ML estimates for known or invented materials

We ran ML-r2SCAN meta-GGA on ErSeO4F in P21/c (at 300 K) and found that its tunnelling percent of conductivity is 15.